# Predictions of a model fitted to DFT (not first-principles results)

tetragonal TaO2(100)/hexagonal WN(10-10) stack; ML-r2SCAN+rVV10 (remark: this method failed a lab check); work of separation (WoS) 2.1 J m⁻²
V5FeMoO12 (space group P-1, triclinic); ML-r2SCAN+U; shear modulus 85 GPa
LaYNbBiO8 (space group Cc, monoclinic); ML-r²SCAN; predicted bandgap energy 2.0 eV
InLuS3 (space group Cmc21); ML-HSE; high-frequency relative permittivity 5.4
β-In0.5Al0.5GaO3/β-Al1.5In0.25Ga0.25O3 heterojunction, coherently strained to (−201)-oriented β-Al0.75Ga1.25O3; an ML model of a dielectric-dependent hybrid + spin-orbit coupling (remark: this method failed a lab check); hole barrier from the first layer into the second layer 0.6 eV
Ag (space group P6_3/mmc, hexagonal), dilute Mn dopant; ML-r²SCAN; solution energy relative to the elemental solute 0.2 eV
amorphous Si–Ta–O–N (23.6 at.% Si, 9.2 at.% Ta, 61.1 at.% O and 6 at.% N); ML-r²SCAN (remark: a learned potential made the glass); E_form -2.7 eV/atom
Hf21Ta3Fe7GeC24 (space group P1), (110) surface; ML-r²SCAN; specific surface energy 2.0 J m⁻²
amorphous Ni28N22H28Si22 at 1.845 g/cm³; ML-r²SCAN (remark: a learned potential made the glass); DC dielectric constant 9
LiAlSiTe4 (space group I-4, tetragonal), (213) surface plane; ML-r2SCAN+rVV10; specific surface energy 0.5 J m⁻²
As (space group R-3m, rhombohedral), dilute Pd dopant; ML-r2SCAN+rVV10; solution energy relative to the elemental solute 0.0 eV
amorphous B–Pb–Mg–O (35.1 at.% B, 2.9 at.% Pb, 3.3 at.% Mg and 58.8 at.% O); ML-r2SCAN+rVV10 (remark: a learned potential made the glass); Young modulus 39 GPa